Estimates from a network trained on simulations for possibly hypothetical materials (not first-principles results)

[ML-DFT-r2SCAN] CaLa2O4 in I-42d: K_0 = 112 GPa
[ML-DFT-r2SCAN] Sr2GdNbO6 in P2_1/c (remark: without LO-TO splitting): top zone-centre optical mode = 773 1/cm